Predictions of a model fitted to DFT

We ran ML-r2SCAN+rVV10 and r2SCAN on monoclinic Bi14Sb2Pd7Se3S42 [Pc, no. 7] and found that its strongest infrared line's intensity is 1466 km/mol.